Estimates, from a fitted model

# ML-estimated static dielectric constant; ML-estimated heat of formation [eV/at.]; ML-estimated Youngs modulus [GPa]; ML-estimated high-frequency dielectric constant
Ca0.99Ba0.01FeF5 | 7.4 -3.25 73 2.2
LuMoAgO8W (I41/a) | 13.3 -2.26 85 4.8
Ni0.21Zn0.79O | 14.2 -1.66 172 4.3
AgGa0.95In0.05S2 | 8.5 -0.63 56 5.7
SrBr0.02Cl1.98 (Pnma) | 7.6 -2.88 37.1 2.9
ZnNbLiS4 | 13.6 -1.13 58 6.4
Sr0.9Sn0.1O | 16.7 -2.91 131 3.7
Tl2Cu3S4O12 | 8.2 -1.21 38.2 3.3